In place of calculations or measurements, all entries below give a machine-learned model's estimate of what the named method would yield. Some random noise has been added.

In ML-r2SCAN meta-GGA, the relaxed work of separation associated with the Sn (100)/Al-ended 211 MAX-structured V2AlC (0001) junction incorporating 6.1 atoms of S per square nanometre (remark: not checked against measurements) is about 0.0 J/m2.
In ML-r2SCAN meta-GGA, the relaxed work of separation associated with Ag (001) in contact with TaN (10-10) (tungsten carbide type) across an interface containing Ti at an areal density of 6.5 nm^-2 (remark: not checked against measurements) is 2.0 J/m2.
When the Cd (0001)-on-M′-fergusonite-structured YTaO4 (-111) interface carrying F at an areal density of 10.8 nm^-2 (remark: not checked against measurements) is treated with ML-r2SCAN meta-GGA, the relaxed work of separation (cost per unit area of detaching the film, with the impurity on the more favourable face) is about 1.0 J/m2.
What does ML-r²SCAN+rVV10 give for the relaxed adhesion energy (work per area to split the interface, minimized over which surface keeps the impurity) of the W (110)/CuAl2-structured Ta2B (101) interface after the addition of O at a dose of 8.0e14 cm^-2 (remark: this method has passed no lab check, and failed one on pairs that react)? 2.3 J/m2.
Within ML-r2SCAN meta-GGA, the work of separation for Tl (0001) on Ti-ended 211 MAX-structured Ti2AlC (0001) with 11.0 Al atoms per square nanometre trapped beneath the film (remark: not checked against measurements) comes to 1.19 J/m2.
Note that the ML-r2SCAN meta-GGA interfacial work of separation for a layer of Zn (0001) on a substrate of SiO2 (100) (rutile type) with a sheet density of 9.0e14 B atoms per cm² sandwiched between them (remark: not checked against measurements) is about 0.3 J/m2.
Here the work of separation (relaxed, with the impurity staying on whichever surface gives the lower energy) for a film of In (101) on C-ended ζ-Fe2N-structured W2C (110) with a sheet density of 2.5e14 F atoms per cm² at the interface (remark: not checked against measurements) is given by ML-r2SCAN meta-GGA as about 0.7 J/m2.
Using ML-r²SCAN+rVV10, we find that the film-substrate work of separation (including relaxation, with the impurity remaining on the surface where it is more stable) for a film of Ni (111) on rutile-structured RuO2 (110) with an amount of S equivalent to 0.27 ML at the interface (remark: this method has passed no lab check, and failed one on pairs that react) is 1.9 J/m2.
As for the Ni (111)/bixbyite-structured Y2O3 (110) stack with 1/2 ML of Mg between the layers (remark: this method failed a lab check: a work of adhesion's change between two substrates), the relaxed work of adhesion with ML-r²SCAN+rVV10 comes out at about 1.4 J/m2.
Turning to the Ba (110)/rock salt-structured VC (110) interface with 4.6e14 atoms/cm² of Cl (remark: this method has passed no lab check, and failed one on pairs that react), the ML-r²SCAN+rVV10 relaxed work of separation (cost per unit area of detaching the film, with the impurity on the more favourable face) amounts to about 2.5 J/m2.
If you need the work of separation after relaxation for an overlayer of TiN (001) on TaN (001) (rock salt type) with 7.8e14 Si atoms per square centimetre at the buried interface (remark: this method has passed no lab check, and failed one on pairs that react), ML-r²SCAN+rVV10 gives 2.2 J/m2.
Evaluating the relaxed separation work for Ta (110) bonded to rock salt-structured TiN (001) with 6.7e14 atoms/cm² of Mg in between (remark: not checked against measurements) with ML-r2SCAN meta-GGA gives about 1.1 J/m2.
Density functional theory with ML-r²SCAN+rVV10 puts the relaxed film-substrate work of separation for Cu3Au (111)/TiSi2 (111) (C49 type) with F at 0.62 monolayer coverage between film and substrate (remark: this method has passed no lab check, and failed one on pairs that react) at 0.6 J/m2.
If ML-r2SCAN meta-GGA is used for the K (110)/Ta-ended TaN (0001) (tungsten carbide type) boundary decorated with S at an areal density of 5.0 nm^-2 (remark: not checked against measurements), the resulting relaxed separation work is 1.13 J/m2.
The table lists the ML-r²SCAN+rVV10 relaxed work of separation (cost per unit area of detaching the film, with the impurity on the more favourable face) for an interface holding 7.9 atoms of B per square nanometre between Cu (111) and ZrO2 (-111) (baddeleyite type) (remark: this method failed a lab check: a work of adhesion's change between two substrates) as about 1.3 J/m2.
Note that the ML-r2SCAN meta-GGA work of separation (relaxed separated slabs minus the joined interface, per unit area, with the impurity on its preferred side) for TiN (001) on rock salt-structured HfC (001) with 7.0e14 atoms/cm² of N trapped beneath the film (remark: not checked against measurements) is 1.70 J/m2.
